Machine-learning estimates, not calculations

{"compound": "P-6m2 GaSe(0001) on Fm-3m NaF(100)", "method": "ML-estimated r²SCAN+rVV10", "work of separation [J/m²]": 0.24}
{"compound": "CuAu (101)/PbF2 (110) stack", "method": "ML-estimated r²SCAN+rVV10", "remark": "this method failed a lab check: a work of adhesion's change between two substrates", "work of separation [J/m²]": 0.49}
{"compound": "film of bcc W (100) on GaSb (100)", "method": "ML-estimated r²SCAN+rVV10", "remark": "this method failed a lab check: work of separation", "work of separation [J/m²]": 3.36}
{"compound": "film of TmMg (100) on cubic CdSe (100)", "method": "ML-estimated r²SCAN+rVV10", "remark": "this method failed a lab check: work of separation", "work of separation [J/m²]": 2.51}
{"compound": "Im-3m Nb(110) on R-3m RbLuSe2(0001)", "method": "ML-estimated r²SCAN+rVV10", "remark": "this method failed a lab check: work of separation", "work of separation [J/m²]": 0.28}
{"compound": "P63/mmc AlTi4N3(0001) on Pnma BaSi2O5(100)", "method": "ML-estimated r²SCAN+rVV10", "remark": "this method failed a lab check: work of separation", "work of separation [J/m²]": 0.34}
{"compound": "film of ZrGeTe4 (010) on CaZrO3 (100)", "method": "ML-estimated r²SCAN+rVV10", "work of separation [J/m²]": 0.42}
{"compound": "film of Sm2O2S (01-11) on SnO (001)", "method": "ML-estimated r²SCAN+rVV10", "work of separation [J/m²]": 0.36}
{"compound": "film of NdMg2 (110) on SrZn2P2 (0001)", "method": "ML-estimated r²SCAN+rVV10", "remark": "this method failed a lab check: work of separation", "work of separation [J/m²]": 1.71}
{"compound": "Fm-3m Co2MnGa(110) on Fm-3m ThO2(111)", "method": "ML-estimated r²SCAN+rVV10", "remark": "this method failed a lab check: work of separation", "work of separation [J/m²]": 1.18}
{"compound": "film of Ni3S2 (10-11) on LaPd3 (110)", "method": "ML-estimated r²SCAN+rVV10", "work of separation [J/m²]": 2.14}
{"compound": "film of LaPb3 (110) on TlBr (110)", "method": "ML-estimated r²SCAN+rVV10", "remark": "this method failed a lab check: work of separation", "work of separation [J/m²]": 0.86}
{"compound": "film of Sr2Ta2O7 (010) on Cu3TaTe4 (100)", "method": "ML-estimated r²SCAN+rVV10", "work of separation [J/m²]": 0.54}
{"compound": "film of HoTl (111) on TaSi2 (0001)", "method": "ML-estimated r²SCAN+rVV10", "work of separation [J/m²]": 2.67}
{"compound": "Mo (110)/W-terminated W2B (001) stack", "method": "ML-estimated r²SCAN+rVV10", "remark": "this method has passed no lab check, and failed one on pairs that react", "work of separation [J/m²]": 6.2}
{"compound": "film of ScGe (001) on LaCuO3 (10-14)", "method": "ML-estimated r²SCAN+rVV10", "work of separation [J/m²]": 3.79}